compound & theory & remark & result \\
\hline
InAs/In0.3125Al0.6875P on GaSb(001) & ML-HSE06 + spin-orbit coupling & this method failed a lab check & CBO (In0.3125Al0.6875P − InAs) 0.71 eV \\
junction between InP and In0.75Ga0.25As (substrate: Zn0.625Cd0.375Se(001)) & ML-HSE06 + spin-orbit coupling & this method failed a lab check & CBO (In0.75Ga0.25As − InP) -0.41 eV \\
junction between In0.5625Al0.125Ga0.3125P and ZnS0.25Se0.0625Te0.6875 (substrate: InP(110)) & ML-HSE06 + spin-orbit coupling & this method failed a lab check & CBO (ZnS0.25Se0.0625Te0.6875 − In0.5625Al0.125Ga0.3125P) 0.51 eV \\
junction between Si0.03125Ge0.96875 and AlAs0.875P0.125 (substrate: Ge(110)) & ML-HSE06 + spin-orbit coupling & this method failed a lab check & CBO (AlAs0.875P0.125 − Si0.03125Ge0.96875) -0.04 eV \\
junction between GaAs0.8125Sb0.1875 and In0.375Al0.125Ga0.5As (substrate: GaP0.5Sb0.5(001)) & ML-HSE06 + spin-orbit coupling & this method failed a lab check & CBO (In0.375Al0.125Ga0.5As − GaAs0.8125Sb0.1875) -0.10 eV \\
junction between Al0.875Ga0.125As0.875P0.125 and Al0.75Ga0.25As (substrate: InP(001)) & ML-HSE06 + spin-orbit coupling & this method failed a lab check & CBO (Al0.75Ga0.25As − Al0.875Ga0.125As0.875P0.125) 0.12 eV \\
junction between In0.25Ga0.75As0.1875Sb0.8125 and Al0.625Ga0.375Sb (substrate: GaSb(110)) & ML-HSE06 + spin-orbit coupling & this method failed a lab check & CBO (Al0.625Ga0.375Sb − In0.25Ga0.75As0.1875Sb0.8125) 0.73 eV \\
junction between Si0.75Ge0.25 and Si0.71875Ge0.28125 (substrate: Ge(001)) & ML-HSE06 + spin-orbit coupling & this method failed a lab check & CBO (Si0.71875Ge0.28125 − Si0.75Ge0.25) 0.03 eV \\
junction between Zn0.1875Cd0.8125S0.625Se0.375 and Si0.59375Ge0.40625 (substrate: Si0.75Ge0.25(001)) & ML-HSE06 + spin-orbit coupling & this method failed a lab check & CBO (Si0.59375Ge0.40625 − Zn0.1875Cd0.8125S0.625Se0.375) 0.37 eV \\
junction between Si0.25Ge0.75 and Si0.59375Ge0.40625 (substrate: InP(001)) & ML-HSE06 + spin-orbit coupling & this method failed a lab check & CBO (Si0.59375Ge0.40625 − Si0.25Ge0.75) -0.21 eV \\
In0.9375Ga0.0625As/In0.5Al0.5As0.625Sb0.375 on InP(001) & ML-HSE06 + spin-orbit coupling & this method failed a lab check & CBO (In0.5Al0.5As0.625Sb0.375 − In0.9375Ga0.0625As) 0.86 eV \\
junction between GaAs0.4375P0.5625 and In0.625Ga0.375P (substrate: GaAs(110)) & ML-HSE06 + spin-orbit coupling & this method failed a lab check & CBO (In0.625Ga0.375P − GaAs0.4375P0.5625) -0.12 eV \\